1. tetragonal CuGaTe₂(110) on a cubic KMgF₃(100) substrate: ML-r2SCAN+rVV10 with HSE06 band edges band offset VBM(CuGaTe₂) − VBM(KMgF₃) 4.76 eV
2. cubic Ar(111) on a hexagonal MoTe₂(0001) substrate: ML-r2SCAN+rVV10 with HSE06 band edges band offset VBM(Ar) − VBM(MoTe₂) -5.95 eV
3. cubic BaF₂(111) on a trirutile Bi₂MgO₆(110) substrate: ML-r2SCAN+rVV10 with HSE06 band edges band offset VBM(BaF₂) − VBM(Bi₂MgO₆) -1.60 eV
4. P-3m1 La2O3(01-11) on I222 Ag2BaSnS4(001): ML-r2SCAN+rVV10 with HSE06 band edges band offset VBM(La₂O₃) − VBM(Ag₂BaSnS₄) -1.86 eV
5. orthorhombic GeSe(001) on a β-ZrMo₂O₈(20-1) substrate: ML-r2SCAN+rVV10 with HSE06 band edges band offset VBM(GeSe) − VBM(ZrMo₂O₈) 3.62 eV
6. I-42d CuAlS2(110) on Pm-3m ScF3(100): ML-r2SCAN+rVV10 with HSE06 band edges band offset VBM(CuAlS₂) − VBM(ScF₃) 5.55 eV
7. monoclinic V₂Se₉(110) on a rhombohedral La₂GeI₂(0001) substrate: ML-r2SCAN+rVV10 with HSE06 band edges band offset VBM(V₂Se₉) − VBM(La₂GeI₂) -0.52 eV
8. tetragonal NdOBr(001) on a tetragonal CuBSe₂(101) substrate: ML-r2SCAN+rVV10 with HSE06 band edges (remark: 4f levels left out) band offset VBM(NdOBr) − VBM(CuBSe₂) -2.95 eV
9. P63mc ZnO(10-10) on Fm-3m KF(100): ML-r2SCAN+rVV10 with HSE06 band edges band offset VBM(ZnO) − VBM(KF) 3.22 eV
10. cubic PbTe(110) on a cubic GaSb(110) substrate: ML-r2SCAN+rVV10 with HSE06 band edges band offset VBM(PbTe) − VBM(GaSb) -0.63 eV
11. trigonal MgBr₂(0001) on a loellingite FeAs₂(010) substrate: ML-r2SCAN+rVV10 with HSE06 band edges band offset VBM(MgBr₂) − VBM(FeAs₂) -2.23 eV
12. Pm-3m Ca3BiN(110) on F-43m AlSb(110): ML-r2SCAN+rVV10 with HSE06 band edges band offset VBM(Ca₃BiN) − VBM(AlSb) 0.78 eV